Estimates from a network trained on simulations for materials that may not exist (not first-principles results):

Calculations on Th2CeP2N2 [R-3m] with ML-DFT-r2SCAN yield an estimated bandgap of 0.9 eV.
With ML-r2SCAN+rVV10, we obtain for Hf4CsGe4Te4 [Cmmm] an incompressibility of 48 GPa.
Calculations on a (11-26)-oriented surface of Zr9Hf3O4 [R32] with ML-DFT-r2SCAN yield a r²SCAN adsorption energy of CO of -3.8 eV.
Calculations on ErSrS2 [R-3m] with ML-DFT-r2SCAN yield a plasma energy of 4.7 eV.
With ML-DFT-HSE06, we obtain for TeZn7Ge8As12P4 [P1] an estimated bandgap of 1.0 eV.
With ML-r2SCAN+U, we obtain for FeInGa2O6 [Pnma] (at 300 K) an isotope-pure lattice thermal conductivity (LTC) of 7 W m⁻¹ K⁻¹.
With ML-r2SCAN+rVV10, we obtain for ML BiOI supported on Sc(0001) a work per unit area to rigidly separate the interface of 1.2 J/m².
Calculations on a (10-1)-oriented surface of NiCa2SeO6 [P2_1/c] with ML-r2SCAN+U yield a surface energy γ of 1.3 J/m².
Calculations on Mg on the Se site in MgSe [F-43m] (in the growth that favours it most) with ML-r2SCAN+rVV10 with HSE06 band edges (remark: further charges may be stable) yield a defect formation enthalpy with the Fermi energy at midgap of 2.3 eV.
With ML-DFT-r2SCAN, we obtain for a (111)-oriented surface of Re11Ge8 [Fm-3m] a r2SCAN-calculated chlorine adsorption energy ΔE_Cl of -1.4 eV.
With ML-r2SCAN with HSE06's shift, we obtain for a-ZrO2–SiO2–Al2O3 (62.6 mol% ZrO2, 27.5 mol% SiO2, 9.9 mol% Al2O3) (remark: a learned potential made the glass; this method failed a lab check) an estimated optical band gap (Tauc) of 5.4 eV.
With ML-r2SCAN+U, we obtain for Cr3Mn3Te2O16 [Cm] an effective mass of electrons of 4 m_0.